Surrogate-model predictions

Calculations on P3121 Se(10-10) on R-3c AlF3(0001) with ML-estimated r2SCAN+rVV10 yield an ideal work of separation (W_sep) of 0.2 J m⁻².

Calculations on a bismuth telluride (0001)/silicon(110) stack with ML-estimated r2SCAN+rVV10 yield an ideal work of separation (W_sep) of 0.8 J m⁻².

Calculations on Fd-3m MgSc2S4(100) on Fm-3m RbI(100) with ML-estimated r2SCAN+rVV10 yield an ideal work of separation (W_sep) of 0.4 J m⁻².

With ML-estimated r2SCAN+rVV10, we obtain for P63/mmc Al5C3N(0001) on Fm-3m PbS(100) an ideal work of separation (W_sep) of 0.7 J m⁻².

Calculations on P6/mmm NbB2(0001) on Pm-3m TbHg(110) with ML-estimated r2SCAN+rVV10 yield an ideal work of separation (W_sep) of 3.5 J m⁻².

Calculations on Fm-3m CaSe(100) on F-43m AlSb(110) with ML-estimated r2SCAN+rVV10 yield an ideal work of separation (W_sep) of 0.5 J m⁻².

Calculations on Fm-3m Au(110) on R-3m B6As(10-11) with ML-estimated r2SCAN+rVV10 (remark: this method failed a lab check: work of separation) yield an ideal work of separation (W_sep) of 2.4 J m⁻².

With ML-estimated r2SCAN+rVV10, we obtain for a titanium(0001)/iron trigallide (111) stack (remark: this method failed a lab check: work of separation) an ideal work of separation (W_sep) of 3.8 J m⁻².